## Ti3Co2Sb2Mo70Os3 (R-3)
ML-r²SCAN results
plasma frequency: 3.6 eV

## Sc3CoS2 (Cmmm)
ML-r²SCAN results
plasma frequency: 2.4 eV

## Zn5Ga7 (C2/m)
ML-r²SCAN results
plasma frequency: 8.1 eV

## Te2Ni3P3 (Immm)
ML-r²SCAN results
plasma frequency: 3.9 eV

## La8As3Te4S (R-3m)
ML-r2SCAN+rVV10 results
plasma frequency: 3.0 eV

## MnFe2NiN (P4/mmm)
ML-r²SCAN results
plasma frequency: 3.4 eV

## Hf2Fe17N3 (R-3m)
ML-r²SCAN results
plasma frequency: 2.2 eV

## Rh4Pd3Pt2 (I4/mmm)
ML-r²SCAN results
plasma frequency: 6.4 eV

## Ir2Al (C2/c)
ML-r²SCAN results
plasma frequency: 3.9 eV

## Sc4NiPt2 (R-3m)
ML-r²SCAN results
plasma frequency: 3.6 eV

## MgAu3Ge2 (P63/mmc)
ML-r²SCAN results
plasma energy in r2SCAN: 5.8 eV

## Mg4YCu3 (Imm2)
ML-r²SCAN results
plasma frequency: 4.9 eV

## ordered HoAl0.75Ga0.25 (Pm-3m)
ML-r²SCAN results
plasma frequency: 3.4 eV

## Ag7Au (Fm-3m)
ML-r²SCAN results
plasma frequency: 8.2 eV

## TiNb2Mn (I4/mmm)
ML-r²SCAN results
plasma frequency: 5.0 eV

## Tc2GaN (R3m)
ML-r²SCAN results
plasma frequency: 4.6 eV

## Ni6Al3Si (P21/m)
ML-r²SCAN results
plasma frequency: 4.0 eV

## NdRuAl (P4/nmm)
ML-r²SCAN results
plasma frequency: 2.5 eV

## LaAu4PdAl8 (I4/mmm)
ML-r²SCAN results
plasma frequency: 5.0 eV

## HfTiCAs (P63mc)
ML-r²SCAN results
plasma frequency: 4.0 eV

## ordered Ba3Mg0.5Zn0.5In3Ga (C2/m)
ML-r²SCAN results
plasma frequency: 2.0 eV

## ScFeGa5 (P4/mmm)
ML-r²SCAN results
plasma frequency: 3.0 eV

## La4Y2Zr3Sc2Cu3 (Imma)
ML-r²SCAN results
plasma frequency: 2.2 eV

## Ba2Pd4AgIn3 (P-4m2)
ML-r²SCAN results
plasma frequency: 4.2 eV

## Mg2Zr2N3 (C2/m)
ML-r²SCAN results
plasma frequency: 3.2 eV

## Zr3IrAl3Ge2 (P-62m)
ML-r²SCAN results
plasma frequency: 2.9 eV

## Ti3FeZn2 (Cmmm)
ML-r²SCAN results
plasma frequency: 2.5 eV

## AgPb4Se5 (I4/m)
ML-r2SCAN, from the Fermi surface results
mean plasma frequency: 2.6 eV

## MgPdPtAu2 (I-4m2)
ML-r²SCAN results
plasma frequency: 5.9 eV

## Y2Ir3Ga9 (Cmcm)
ML-r²SCAN results
plasma frequency: 3.2 eV

## YZnNi4Pt2 (P4/mmm)
ML-r²SCAN results
plasma frequency: 3.7 eV

## Ba2La2Mg4Ga2Au3 (P21/m)
ML-r²SCAN results
plasma frequency: 2.5 eV